Properties predicted by machine learning for known or invented materials:

ML-r2SCAN+rVV10 gives bilayer TcCl3 (remark: this method failed a lab check) an interfacial work of separation of 0.23 J/m^2. ML-r2SCAN+rVV10 predicts that bilayer Pb2As2S5 (remark: this method failed a lab check) has an interfacial work of separation of 0.31 J/m^2. ML-r2SCAN+rVV10 predicts that bilayer NiS2 (remark: this method failed a lab check) has an interfacial work of separation of 0.45 J/m^2. ML-r2SCAN+rVV10 gives bilayer Al2S3 (remark: this method failed a lab check) an interfacial work of separation of 0.32 J/m^2. ML-r2SCAN+rVV10 gives bilayer Ta2PdGe6 (remark: this method failed a lab check) an interfacial work of separation of 0.42 J/m^2. ML-r2SCAN+rVV10 predicts that bilayer VS2Br2 (remark: this method failed a lab check) has an interfacial work of separation of 0.22 J/m^2. ML-r2SCAN+rVV10 predicts that bilayer YBr3 (remark: this method failed a lab check) has an interfacial work of separation of 0.16 J/m^2. ML-r2SCAN+rVV10 predicts that bilayer LiTa2S4 (remark: this method failed a lab check) has an interfacial work of separation of 0.39 J/m^2.